Machine-learning estimates, not calculations

[surrogate HSE] rhombohedral LaAlO3 (R-3c), Ba on La's site next to Si on Al's site: binding energy (positive if they attract) (Ba_La(0) + Si_Al(+1) → Ba_La–Si_Al(+1)) = 0.09 eV
[ML-HSE] zinc blende indium phosphide, scandium–vacancy defect pair (Sc_In–V_In) (remark: shallow levels aren't counted): transition level above valence band (0/-1) = 0.59 eV
[ML-estimated HSE] monoclinic gallium oxide, iron–molybdenum defect pair (Fe_Ga–Mo_Ga): binding energy (positive if they attract) (Fe_Ga(-1) + Mo_Ga(0) → Fe_Ga–Mo_Ga(-1)) = 0.05 eV
[ML-predicted HSE] diamond (carbon), yttrium–nitrogen defect pair (Y_C–N_i) (remark: shallow levels aren't counted): transition level above valence band (+2/+1) = 0.59 eV
[ML-HSE] zinc blende boron arsenide, bromine diffusing interstitially, q=-1: migration barrier = 1.36 eV
[estimated HSE] cubic yttrium oxide, phosphorus–vacancy defect pair (P_O–V_O) (remark: shallow levels aren't counted): transition level above valence band (+1/0) = 3.83 eV
[ML-estimated HSE] cubic cuprous oxide (Cu2O) (Pn-3m), aluminum–carbon defect pair (Al_Cu–C_O): binding energy (positive if they attract) (Al_Cu(+2) + C_O(-1) → Al_Cu–C_O(+1)) = 1.66 eV
[ML-r²SCAN] ZnSe (F-43m), Y migration by the vacancy mechanism, zinc-blende, on Zn's site, paired with a vacancy of Zn, charge -1: migration barrier = 1.65 eV
[estimated HSE] zinc blende aluminum arsenide, diffusion of the N_As-V_As complex, q=-2: migration barrier = 2.65 eV
[ML-estimated HSE] hexagonal gallium nitride, lithium–vacancy defect pair (Li_Ga–V_Ga): binding energy (positive if they attract) (between neutral defects) = 1.85 eV
[ML-HSE] h-BN (P63/mmc), Be on B's site next to interstitial Mn (remark: shallow levels aren't counted): transition level above valence band (0/-1) = 5.12 eV
[surrogate HSE] monoclinic HZO (HfZrO4) (Pc), iodine–magnesium defect pair (I_O–Mg_Zr), alloy in an ordered configuration: binding energy (positive if they attract) (I_O(+1) + Mg_Zr(0) → I_O–Mg_Zr(+1)) = 2.57 eV
[ML-predicted HSE] 4H-silicon carbide, antimony–titanium defect pair (Sb_Si–Ti_Si): binding energy (positive if they attract) (Fermi level at the conduction band's bottom) = 0.48 eV
[ML-HSE] zincite (zinc oxide), calcium–fluorine defect pair (Ca_Zn–F_i): binding energy (positive if they attract) (Fermi level at the valence band's top) = 0.4 eV
[ML-r²SCAN] CdTe (F-43m), C migration by the vacancy mechanism, zinc-blende, on Te's site, paired with a vacancy of Te, charge +2: migration barrier = 1.32 eV
[surrogate r²SCAN] rutile germanium dioxide, antimony diffusing interstitially, q=+1: migration barrier = 0.91 eV